Machine-learning estimates, not calculations

{"compound": "corundum (Al2O3)", "system": "Li_{Al}–Si_{Al}", "method": "estimated HSE06", "binding energy (positive if they attract) (Fermi level at mid-gap) [eV]": 1.14}
{"compound": "4H-SiC", "system": "Ge_{C}–In_{Si}", "method": "estimated HSE06", "binding energy (positive if they attract) (Ge_C(+1) + In_Si(0) → Ge_C–In_Si(+1)) [eV]": 0.62}
{"compound": "m-HfO2", "system": "Y_{Hf}–Cr_{i}", "method": "ML-predicted HSE06", "binding energy (positive if they attract) (Y_Hf(-1) + Cr_i(+3) → Y_Hf–Cr_i(+2)) [eV]": 0.93}
{"compound": "rutile GeO2", "system": "Li_{Ge}–Li_{i}", "method": "ML-predicted HSE06", "binding energy (positive if they attract) (Fermi level at the conduction band's bottom) [eV]": 2.16}